ML-r2SCAN+rVV10 predicts that a CuPd(110)/monoclinic tungsten trioxide-type WO3(001) stack (remark: this method failed a lab check) has a separation work of 0.74 J/m^2.

an ML model of the study of a defect (r2SCAN, against HSE06's band edges) predicts that the fluorine interstitial in GaAl3O6 in Pc, #7 (remark: further charges may be stable) has a formation energy of the defect with the Fermi level at mid-gap, under growth conditions that favour it of 5.14 eV.